Co(0001)/ReB₂(101̄0) (rhenium diboride structure) stack | ML-r²SCAN+rVV10 (remark: this method failed a lab check) | interface separation energy: 4.74 J/m2